Q: What does ML-DFT-r2SCAN give for Zn2Ni2Mg (space group C2/m)?
A: The ħω of the lowest plasmon is 13.4 eV.

Q: What does ML-DFT-r2SCAN give for Pt2CoZn2 (space group Immm)?
A: The ħω of the lowest plasmon is 15.6 eV.

Task: estimate the ML-r2SCAN+rVV10 result for Y4P2S (space group R-3m).
Answer: ħω of the lowest plasmon 15.5 eV

Q: What does ML-DFT-r2SCAN give for Ga2LiTa3Zr3 (space group P-62m)?
A: The ħω of the lowest plasmon is 17.7 eV.

Q: What does ML-DFT-r2SCAN give for Al4Au4Mg3 (space group Immm)?
A: The ħω of the lowest plasmon is 12.8 eV.

Task: estimate the ML-DFT-r2SCAN result for Fe3Ni17Ge4 (space group P-62m).
Answer: ħω of the lowest plasmon 16.7 eV

Task: estimate the ML-DFT-r2SCAN result for Ho2AlV2Fe2C4 (space group C2/m).
Answer: ħω of the lowest plasmon 17.3 eV

Q: What does ML-DFT-r2SCAN give for Y3Bi4 (space group I4/mmm)?
A: The ħω of the lowest plasmon is 14.3 eV.

Q: What does ML-DFT-r2SCAN give for Be2W2C3 (space group R-3m)?
A: The ħω of the lowest plasmon is 22.1 eV.

Task: estimate the ML-r2SCAN+rVV10 result for LaBaO2 (space group Cm).
Answer: ħω of the lowest plasmon 2.9 eV

Q: What does ML-DFT-r2SCAN give for Pd4Mg3Dy3Ba (space group Cmcm)?
A: The ħω of the lowest plasmon is 10.4 eV.

Task: estimate the ML-DFT-r2SCAN result for Cu2CoY2 (space group P4/nmm).
Answer: ħω of the lowest plasmon 12.7 eV